Surrogate-model predictions

Within surrogate HSE06, a nearest-neighbor pair of a hydrogen atom at an interstitial site and hafnium substituting for gallium in wurtzite GaN (remark: shallow levels aren't counted) is found to have an energy of the +2/0 transition above the valence band top of 2.1 eV.
Within ML-estimated HSE06, Cl on F's site next to Cl on F's site in CaF2 (Fm-3m) (remark: shallow levels aren't counted) is found to have a +1/0 charge-state transition energy above the VBM of 2.36 eV.
Within ML-estimated HSE06, an interstitial N atom as a nearest neighbour of one F atom in an interstitial position in HfO2 (Pca21) (remark: shallow levels aren't counted) is found to have a E(+1/0) − E_VBM of 2.14 eV.
Within surrogate HSE06, the 1NN complex of one Be atom in an interstitial position with the Cr_i defect in diamond (C) (remark: shallow levels aren't counted) is found to have an energy of the 0/-1 transition above the valence band top of 5.01 eV.
Within surrogate HSE06, a complex of the B_C substitutional defect and substitutional Cd on the Si site at nearest-neighbour separation in 4H-SiC (remark: shallow levels aren't counted) is found to have a transition level above valence band (+2/+1) of 0.14 eV.
A complex of the Na_Zn substitutional defect and Mo occupying one Zn site at nearest-neighbour separation in wurtzite ZnO was studied in surrogate HSE06 (remark: shallow levels aren't counted), where its position of the +2/+1 level above the VBM equals 1.28 eV.
Within ML-estimated HSE06, the Hf_Al-Cl_i pair in α-Al2O3 (remark: shallow levels aren't counted) is found to have a transition level above valence band (0/-1) of 7.08 eV.
Gallium replacing a zirconium atom next to tungsten substituting for zirconium in monoclinic ZrO2 was studied in ML-HSE06 (remark: shallow levels aren't counted), where its (+1/0) level measured from the valence band maximum equals 3.24 eV.
Within estimated HSE06, Mg on Si's site next to Mg on Si's site in HfSiO4 (I41/amd) (remark: shallow levels aren't counted) is found to have a 0/-2 ionization level above the VBM of 2 eV.
Within ML-HSE06, a single Cd atom replacing Ga as a nearest neighbour of the N_i defect in cubic GaP (remark: shallow levels aren't counted) is found to have a transition level above valence band (0/-1) of 0.95 eV.
A nearest-neighbor pair of a P_S substitution and substitutional B on the Mo sublattice in 2H-MoS2 (P63/mmc) was studied in estimated HSE06 (remark: shallow levels aren't counted), where its transition level above valence band (0/-1) equals 0.31 eV.
The C_Zr-Ta_Hf complex in HfZrO4 (Pc) (an ordered alloy) was studied in estimated HSE06 (remark: shallow levels aren't counted), where its thermodynamic charge transition level (-2/-3) from the valence band equals 4.69 eV.
Within ML-HSE06, a nearest-neighbor pair of a cobalt atom at an interstitial site and interstitial chlorine in silicon (remark: shallow levels aren't counted) is found to have a +1/0 ionization level above the VBM of 0.67 eV.
The 1NN complex of substitutional C on the Sn site with the N_O substitutional defect in litharge-type SnO was studied in ML-predicted HSE06 (remark: shallow levels aren't counted), where its +2/+1 level relative to the VBM equals 0.02 eV.
The first-neighbour pair formed by substitutional Li on the Ga site and interstitial O in β-Ga2O3 was studied in surrogate HSE06 (remark: shallow levels aren't counted), where its +1/0 ionization level above the VBM equals 1.24 eV.
Within ML-estimated HSE06, the V_N-Fe_i complex in cubic BN (remark: shallow levels aren't counted) is found to have a +1/0 ionization level above the VBM of 3.46 eV.